## Na₃(BrO₃)₂(Br₃) [Cmc2₁, no. 36], (1 1 0)-oriented surface, from the bulk band edges
ML-HSE06 results
ionization potential: 6.80 eV

## TbCrS3 [R-3]
ML-r²SCAN+U results
incompressibility: 87 GPa

## Pnnm Bi2O2S(011) on R-3m Ba3As2O8(0001)
ML-r²SCAN+rVV10 results
remark: this method failed a lab check
ideal work of separation: 0.59 J/m2

## Sn (100)/La-terminated La₂SiO₅ (010) stack
ML-r²SCAN+rVV10 results
remark: this method failed a lab check
ideal work of separation: 0.60 J/m2

## Nb8V3Ir4Pd [Ama2]
ML-r2SCAN results
resistivity ρ at 300 K: 72 μΩ cm

## Cs₂LiLuHF₅(1 1 0) surface [I4mm, no. 107]
ML-r2SCAN results
ionization potential: 4.92 eV

## RbTl₃Ni₄O₆(1 0 0) surface [I2₁3, no. 199]
ML-r²SCAN+rVV10 results
ionization potential: 4.00 eV

## Ba₂PdPt(0001) surface [P3̄m1, no. 164]
ML-r2SCAN results
work function φ: 2.15 eV